Estimates, from a fitted model

# ML-estimated band gap [electronvolts]; ML-estimated ΔH_f [eV/atom]
strontium nitride (Sr₃N₂): 1.0 -0.70
Ti₀.₂₅Hf₀.₇₅O₂: 3.7 -3.65
Be0.36Zn0.64O: 4.5 -2.26
EuMn2S5 (Pbam): 1.0 -1.20
RbGePS4: 2.8 -0.70
K₂Br₀.₂₄I₅.₇₆Pt: 1.3 -0.86
Ti2P2Se9: 1.0 -0.61
Mo₀.₇₆W₀.₂₄S₂: 2.0 -0.96
Ge0.8Zr0.2O2: 4.9 -2.33
Bi0.42Au0.58SeI: 1.2 -0.20
La0.83Gd0.17AlO3: 6.3 -3.74
Co0.5Sr0.5Ni2P2O8: 4.0 -2.23
WMn3S8: 1.5 -0.72
PrP₅Sn₃: 0.52 -0.51
Mg₃GaS₄F: 4.0 -1.80
Rb₄Cu₉(InS₃)₄: 1.9 -0.71
CsInPb₂Se₆: 1.5 -0.57
Ba4FeSnO8: 1.6 -2.62
Se₁.₉₂Te₀.₀₈Zr: 0.9 -1.48
NaH₂PS₄: 3.7 -0.53
Sn0.8Ge0.2S: 1.3 -0.49
Ba₂CuS₃ (Pnma): 1.8 -1.75
LaAsSe₁.₈S₀.₂O (P4/nmm): 1.2 -1.76
Cd3K2S8Si2: 3.3 -1.04